Surrogate-model predictions

Crystal & Method & Remark & Work of separation [J/m^2] \\
\hline
silver chloride (100) covered by Pd7Se2(001) & surrogate r²SCAN+rVV10 & this method failed a lab check: work of separation & 1.14 \\
strontium(111)/nickel disilicide (110) interface & surrogate r²SCAN+rVV10 & this method has passed no lab check, and failed one on pairs that react & 2.07 \\
Fddd TiGe2(111) on I4/mmm Rb2HgO2(001) & surrogate r²SCAN+rVV10 & this method failed a lab check: work of separation & 0.39 \\
Pd3B(010) covered by pentatitanium trisilicide (10-10) & surrogate r²SCAN+rVV10 & - & 4.02 \\
Pnma Ca2Sn(100) on R-3m KSmS2(0001) & surrogate r²SCAN+rVV10 & - & 0.82 \\
Ag(001) on Mo2N(101) (anti-anatase structure) & surrogate r²SCAN+rVV10 & this method has passed no lab check, and failed one on pairs that react & 2.14 \\
I4/mcm Mo5Si3(101) on P21212 Pd7Se4(010) & surrogate r²SCAN+rVV10 & - & 3.53 \\
Fm-3m SrO(100) on I-43d Bi4Ge3O12(100) & surrogate r²SCAN+rVV10 & - & 0.65 \\